Machine-learning estimates, not calculations

1. diamond cubic Si (Fd-3m), Se on Si's site next to interstitial Mn: ML-HSE binding energy (positive if they attract) (Se_Si(0) + Mn_i(+1) → Se_Si–Mn_i(+1)) 1.14 eV
2. monoclinic gallium oxide, vanadium interstitial defect neighboring a carbon dopant on an oxygen site: ML-predicted HSE binding energy (positive if they attract) (C_O(0) + vanadium_i(+2) → C_O–vanadium_i(+2)) 0.68 eV
3. h-boron nitride, tungsten–tantalum defect pair (W_{B}–Ta_{B}): surrogate HSE binding energy (positive if they attract) (between neutral defects) 1.53 eV
4. monoclinic hafnium oxide, hydrogen–tin defect pair (H_{i}–Sn_{Hf}): surrogate HSE binding energy (positive if they attract) (Sn_Hf(0) + H_i(+1) → Sn_Hf–H_i(+1)) 0.1 eV
5. 2H-molybdenum disulfide (No. 194), zirconium–arsenic defect pair (Zr_{Mo}–As_{S}): ML-HSE binding energy (positive if they attract) (Fermi level at mid-gap) -0.47 eV